{"compound": "Pt(111) contact to single-layer PdSe2", "method": "ML-r2SCAN+rVV10 with HSE06 band edges", "remark": "this method failed a lab check", "n-SBH [eV]": 1.05}
{"compound": "TiN(100) contact to single-layer HfSe2", "method": "ML-r2SCAN+rVV10 with HSE06 band edges", "remark": "this method failed a lab check", "n-SBH [eV]": 0.14}
{"compound": "monolayer BiOI on Zn(10-10)", "method": "ML-r2SCAN+rVV10 with HSE06 band edges", "remark": "this method failed a lab check", "n-SBH [eV]": -0.32}
{"compound": "Pb(111) contact to single-layer arsenene", "method": "ML-r2SCAN+rVV10 with HSE06 band edges", "remark": "this method failed a lab check", "n-SBH [eV]": 0.59}
{"compound": "monolayer SnS2 on TiN(100)", "method": "ML-r2SCAN+rVV10 with HSE06 band edges", "remark": "this method failed a lab check", "n-SBH [eV]": 0.13}
{"compound": "monolayer MoSe2 on Ca2N", "method": "ML-r2SCAN+rVV10 with HSE06 band edges", "remark": "this method failed a lab check", "n-SBH [eV]": 0.53}
{"compound": "Rh(111) contact to single-layer HfS2", "method": "ML-r2SCAN+rVV10 with HSE06 band edges", "remark": "this method failed a lab check", "n-SBH [eV]": 0.55}
{"compound": "RuO2(110) contact to single-layer HfSe2", "method": "ML-r2SCAN+rVV10 with HSE06 band edges", "remark": "this method failed a lab check", "n-SBH [eV]": 0.70}
{"compound": "VN(100) contact to single-layer WSe2", "method": "ML-r2SCAN+rVV10 with HSE06 band edges", "remark": "this method failed a lab check", "n-SBH [eV]": 0.43}
{"compound": "Co(0001) contact to single-layer SnSe2", "method": "ML-r2SCAN+rVV10 with HSE06 band edges", "remark": "this method failed a lab check", "n-SBH [eV]": 0.12}
{"compound": "TaSe2 contact to single-layer SnSe2", "method": "ML-r2SCAN+rVV10 with HSE06 band edges", "remark": "this method failed a lab check", "n-SBH [eV]": 0.52}
{"compound": "monolayer PdSe2 on CuZn(110)", "method": "ML-r2SCAN+rVV10 with HSE06 band edges", "remark": "this method failed a lab check", "n-SBH [eV]": 0.94}
{"compound": "TiC(100) contact to single-layer MoSi2N4", "method": "ML-r2SCAN+rVV10 with HSE06 band edges", "remark": "this method failed a lab check", "n-SBH [eV]": 0.77}
{"compound": "Mo(111) contact to single-layer MoSSe (Se side down)", "method": "ML-r2SCAN+rVV10 with HSE06 band edges", "remark": "this method failed a lab check", "n-SBH [eV]": 0.78}
{"compound": "In(101) contact to single-layer α-In2Se3 (octahedral In down)", "method": "ML-r2SCAN+rVV10 with HSE06 band edges", "remark": "this method failed a lab check", "n-SBH [eV]": -0.55}
{"compound": "monolayer SnS2 on Ru(10-10)", "method": "ML-r2SCAN+rVV10 with HSE06 band edges", "remark": "this method failed a lab check", "n-SBH [eV]": 0.83}
{"compound": "Ag(100) contact to single-layer WSSe (S side down)", "method": "ML-r2SCAN+rVV10 with HSE06 band edges", "remark": "this method failed a lab check", "n-SBH [eV]": 0.39}
{"compound": "monolayer MoSSe (S side down) on Al(110)", "method": "ML-r2SCAN+rVV10 with HSE06 band edges", "remark": "this method failed a lab check", "n-SBH [eV]": 0.27}
{"compound": "monolayer PbI2 on Au(100)", "method": "ML-r2SCAN+rVV10 with HSE06 band edges", "remark": "this method failed a lab check", "n-SBH [eV]": 0.24}
{"compound": "NiSi2(110) contact to single-layer GaTe", "method": "ML-r2SCAN+rVV10 with HSE06 band edges", "remark": "this method failed a lab check", "n-SBH [eV]": 0.86}
{"compound": "Ni(100) contact to single-layer PtSe2", "method": "ML-r2SCAN+rVV10 with HSE06 band edges", "remark": "this method failed a lab check", "n-SBH [eV]": 1.11}
{"compound": "graphite contact to single-layer BiOBr", "method": "ML-r2SCAN+rVV10 with HSE06 band edges", "remark": "this method failed a lab check", "n-SBH [eV]": -0.17}
{"compound": "PdTe2 contact to single-layer WSSe (Se side down)", "method": "ML-r2SCAN+rVV10 with HSE06 band edges", "remark": "this method failed a lab check", "n-SBH [eV]": 1.37}
{"compound": "Bi(0001) contact to single-layer InSe", "method": "ML-r2SCAN+rVV10 with HSE06 band edges", "remark": "this method failed a lab check", "n-SBH [eV]": 0.26}
{"compound": "monolayer InSe on W(111)", "method": "ML-r2SCAN+rVV10 with HSE06 band edges", "remark": "this method failed a lab check", "n-SBH [eV]": 1.03}
{"compound": "monolayer GeSe on AuIn2(111)", "method": "ML-r2SCAN+rVV10 with HSE06 band edges", "remark": "this method failed a lab check", "n-SBH [eV]": 0.81}
{"compound": "ZrSiS contact to single-layer WS2", "method": "ML-r2SCAN+rVV10 with HSE06 band edges", "remark": "this method failed a lab check", "n-SBH [eV]": 1.09}
{"compound": "NbN(100) contact to single-layer WSSe (Se side down)", "method": "ML-r2SCAN+rVV10 with HSE06 band edges", "remark": "this method failed a lab check", "n-SBH [eV]": 0.35}
{"compound": "Pt(100) contact to single-layer MoSi2N4", "method": "ML-r2SCAN+rVV10 with HSE06 band edges", "remark": "this method failed a lab check", "n-SBH [eV]": 1.31}
{"compound": "monolayer MoSe2 on NbC(100)", "method": "ML-r2SCAN+rVV10 with HSE06 band edges", "remark": "this method failed a lab check", "n-SBH [eV]": 0.30}
{"compound": "monolayer phosphorene on Zn(10-10)", "method": "ML-r2SCAN+rVV10 with HSE06 band edges", "remark": "this method failed a lab check", "n-SBH [eV]": 0.39}
{"compound": "1T-TaS2 contact to single-layer PtS2", "method": "ML-r2SCAN+rVV10 with HSE06 band edges", "remark": "this method failed a lab check", "n-SBH [eV]": 0.96}